Machine-learning estimates, not calculations

crystalline InGaZnO4, with Ga and Zn ordered in rows, B at an In site next to an Y atom occupying a Zn site / ML-HSE06 (remark: shallow levels aren't counted) / ε(+2/+1) above the valence band maximum 0.09 eV
wurtzite AlN, nearest-neighbor pair of an extra, interstitial N atom and substitutional Ta on the Al sublattice / ML-predicted HSE06 (remark: shallow levels aren't counted) / location of ε(-2/-3) above the valence band edge 5.6 eV
zinc-blende InP (F-43m), nearest-neighbour pair of a single N interstitial and one Sn atom in place of a host In atom / ML-estimated HSE06 (remark: shallow levels aren't counted) / +1/0 level, VBM-referenced 0.43 eV
α-Al2O3, nearest-neighbour configuration of one Ag atom in place of a host Al atom and the C-on-Al substitution / ML-predicted HSE06 (remark: shallow levels aren't counted) / -2/-3 thermodynamic level (from VBM) 5.79 eV
monoclinic HfO2, interstitial N atom with the Al_Hf substitutional defect as its nearest neighbour / ML-predicted HSE06 (remark: shallow levels aren't counted) / transition level above valence band (+4/+2) 0.43 eV
4H-SiC, In on C's site next to a vacancy of C / ML-estimated HSE06 (remark: shallow levels aren't counted) / ε(+3/+2) referenced to the valence band edge 0.23 eV
rock-salt MgO, Fe on Mg's site next to P on O's site / ML-estimated HSE06 (remark: shallow levels aren't counted) / energy of the 0/-1 transition above the valence band top 4.22 eV
zinc-blende SiGe, As on Si's site next to Ta on Si's site, an ordered alloy / ML-estimated HSE06 (remark: shallow levels aren't counted) / +1/0 thermodynamic level (from VBM) 0.77 eV
β-Ga2O3 (C2/m), C on the O sublattice as a nearest neighbour of the Ga monovacancy / ML-estimated HSE06 (remark: shallow levels aren't counted) / +3/+1 ionization level above the VBM 2.51 eV
wurtzite GaN, single Zn atom replacing Ga immediately neighbouring substitutional Mn on the Ga site / estimated HSE06 (remark: shallow levels aren't counted) / position of the -1/-2 level above the VBM 2.28 eV
rutile GeO2, single N atom replacing O paired with substitutional Sr on the Ge site at nearest-neighbour distance / ML-estimated HSE06 (remark: shallow levels aren't counted) / (-1/-2) level measured from the valence band maximum 1.84 eV
bixbyite In2O3, Li at an In site beside Ga on the In site / estimated HSE06 (remark: shallow levels aren't counted) / transition level above valence band (0/-1) 1.08 eV
monoclinic ZrO2 (P21/c), Nb-on-Zr substitution and an extra Li atom between lattice sites side by side / ML-predicted HSE06 (remark: shallow levels aren't counted) / (+1/0) level measured from the valence band maximum 4.12 eV
Hf0.5Zr0.5O2 in hafnia's polar orthorhombic form, with Hf and Zr in alternate (001) planes, S replacing an O atom paired with Y substituting for Hf / estimated HSE06 (remark: shallow levels aren't counted) / energy of the +5/+3 transition above the valence band top 1.23 eV
anatase TiO2, N on O's site next to interstitial Cu / ML-predicted HSE06 (remark: shallow levels aren't counted) / +6/+1 level relative to the VBM 2 eV
C (Fd-3m), nearest-neighbour configuration of the Mn_i defect and Se occupying one C site / ML-HSE06 (remark: shallow levels aren't counted) / position of the +2/+1 level above the VBM 1.81 eV
zinc-blende ZnSe, Co_i defect adjacent to the Si-on-Zn substitution / ML-predicted HSE06 (remark: shallow levels aren't counted) / ε(+3/+1) above the valence band maximum 1.37 eV
germanium, Ni interstitial immediately neighbouring an extra F atom between lattice sites / surrogate HSE06 (remark: shallow levels aren't counted) / ε(+1/-1) above the valence band maximum 0.11 eV
ZrSiO4 (I41/amd), single Te atom replacing O directly beside a single La atom replacing Zr / ML-predicted HSE06 (remark: shallow levels aren't counted) / E(+4/+3) − E_VBM 0.2 eV
rhombohedral LaAlO3, vacancy of La next to interstitial Ni / ML-predicted HSE06 (remark: shallow levels aren't counted) / transition level above valence band (-1/-2) 2.85 eV
hafnon, HfSiO4, La_Hf substitutional defect immediately neighbouring Mg at a site normally held by Hf / estimated HSE06 (remark: shallow levels aren't counted) / -2/-3 thermodynamic level (from VBM) 1.64 eV
zinc-blende GaAs (F-43m), complex of substitutional Lu on the Ga sublattice and O substituting for As / ML-estimated HSE06 (remark: shallow levels aren't counted) / +1/-1 level, VBM-referenced 0.88 eV
diamond cubic Si (Fd-3m), Ga on Si's site next to interstitial vanadium (V, which isn't a vacancy) / ML-predicted HSE (remark: shallow levels aren't counted) / transition level above valence band (+1/0) 0.88 eV